Values estimated by a neural network for materials that may not exist

With ML-r2SCAN, we obtain for Rh5PtAg4 (P4/mmm) a formation energy of 0.12 eV per atom.
Calculations on TiCoF6 (Fm-3m, cubic) with ML-r²SCAN+U yield a formation energy of -3.20 eV per atom.
Calculations on LiBiS2 (R-3m) with ML-r²SCAN+rVV10 yield a formation energy of -0.85 eV per atom.
Calculations on NaRbZnZrO4 (I-4) with ML-r2SCAN yield a formation energy of -2.35 eV per atom.